Formula	Functional	Remark	Young's modulus (Y) [GPa]
amorphous silicon boron oxynitride (B/(Si+B) = 0.43, N/(N+O) = 0.11)	ML-r²SCAN+rVV10	a learned potential made the glass	55
amorphous Al41Hf30Zr29 oxide	ML-r²SCAN+rVV10	a learned potential made the glass	148
a-Ag0.07Ge0.09Se0.45S0.39	ML-r²SCAN+rVV10	a learned potential made the glass	16.1
amorphous Hf98Al2 oxide	ML-r²SCAN+rVV10	a learned potential made the glass	152
a-Sn0.62Zn0.17Si0.12In0.09O1.785	ML-r²SCAN+rVV10	a learned potential made the glass	114
amorphous Ge76In13Si11 oxide	ML-r²SCAN+rVV10	a learned potential made the glass	51.7
Fe0.4W0.19Ta0.16P0.25 metallic glass	ML-r²SCAN	a learned potential made the glass; the modulus is about 15% above a fully relaxed glass's	176
a-Ta0.67N0.33 (2.252 g/cc)	ML-r²SCAN+rVV10	a learned potential made the glass	242